Neural-network predictions for possibly hypothetical materials.

According to ML-r2SCAN, the Pt(F) alloy at 850 K has a grain boundary segregation free energy of -0.6 eV.
At the ML-r2SCAN level, the (001) surface of Sn4SeS4 (I4/m) shows a specific surface energy of 0.2 J m-2.
At the ML-r2SCAN level, CuC5 (Cmmm) shows an orientation-averaged linear expansion coefficient α(300 K) of 10 10⁻⁶/K.
According to ML-r²SCAN+rVV10 with HSE06 band edges, a P6_3/mmc Cd(10-11) contact to P2_1/c Bi2O3(11-1) (remark: this method failed a lab check) has an n-type barrier height of 0.9 eV.
According to ML-r²SCAN+rVV10, Ta2PtSe7 (C2/m) has an estimated VBM–CBM gap of 0.0 eV.
According to ML-r²SCAN with HSE06's shift, a-In16Se72S12 (remark: a learned potential made the glass; this method failed a lab check) has an estimated Tauc bandgap E_g of 1.3 eV.
According to ML-r2SCAN, La6CoNi2 (P2_1/c) has an elastic shear modulus of 12 GPa.
According to ML-r2SCAN, Ga3Ir on amorphous HfO2 with 7 O/nm² between them (remark: a learned potential made the glass) has a work of separation with slabs frozen at the interface geometry of 2.9 J m-2.
According to ML-HSE06+SOC, In0.4375Ga0.5625As0.125P0.875/MgSe on GaAs(001) (remark: this method failed a lab check) has an electron barrier from In0.4375Ga0.5625As0.125P0.875 into MgSe of 0.3 eV.
According to ML-r²SCAN+U, Mn13ZnIn3SnO28 (Cm) has an effective mass (holes) of 4 m₀.
At the ML-HSE06+SOC level, the interface of InGaP (In fraction 0.3125) with Al0.875Ga0.125As0.625Sb0.375 grown on In0.25Ga0.75As(110) (remark: this method failed a lab check) shows an electron barrier from In0.3125Ga0.6875P into Al0.875Ga0.125As0.625Sb0.375 of 0.2 eV.
At the ML-r²SCAN+rVV10 level, amorphous Hf65Y19Ge16 oxide (remark: a learned potential made the glass) shows a volumetric mass density of 7.9 g/cm^3.
According to ML-r²SCAN with HSE06 band edges, Zr2Co in contact with InGaP2(110) (remark: this method failed a lab check) has an n-type barrier height of 0.8 eV.
At the ML-r²SCAN+rVV10 level, amorphous 48SiO2–27BaO–25ZrO2 (mol%) (remark: a learned potential made the glass) shows a volumetric mass density of 4.0 g/cm^3.
According to ML-r2SCAN, TaSi2 in contact with AlGaAs2(001) has an interface energy per unit area of 1.6 J m-2.
At the ML-r2SCAN level, a (001)-oriented surface of Ba2Al3Cd4PdAu (P2/m) shows a work function of 2.7 eV.
At the ML-r2SCAN level, Y12In3Ni5P2Pb (P-6m2) shows a bulk modulus B of 72 GPa.
At the ML-r²SCAN and r²SCAN+rVV10 level, Ca4Mg17Bi2As12 (Fdd2) shows a high-frequency dielectric constant of 9.
According to ML-r²SCAN+rVV10, Au(111) in contact with Ti-terminated Ti2SnC(0001) (211 MAX structure) (remark: this method failed a lab check) has a work of separation of 4.3 J m-2.
At the ML-r²SCAN+rVV10 with HSE06 band edges level, a NbC(100) contact to 1L BiOI (remark: this method failed a lab check) shows an n-type barrier height of -0.6 eV.
At the ML-r²SCAN, quasi-harmonic to first order level, Mg2Ge (Fm-3m) shows an average linear CTE at 300 K (r2SCAN) of 15 10⁻⁶/K.
According to ML-r²SCAN with HSE06 band edges, PdGe in contact with SiGe(100) (remark: this method failed a lab check) has an n-type barrier height of 0.8 eV.
At the ML-r2SCAN level, Ni4PtSe8 (C2/m) shows a bulk modulus B of 73 GPa.
According to ML-r2SCAN, Co93Y7 amorphous alloy (remark: a learned potential made the glass) has a formation energy of 0.1 eV per atom.